Estimates for ideal, clean interfaces

Within ML-estimated r2SCAN+rVV10, a Te4O9 (0001) [R-3]/RuGa2 (001) [Fddd] junction is found to have a work of separation per unit area of 1.3 J/m².
Within ML-estimated r2SCAN+rVV10, a film of Sn (100) on PbF2 (111) (remark: this method failed a lab check: a work of adhesion's change between two substrates) is found to have an interface separation energy of 0.44 J/m².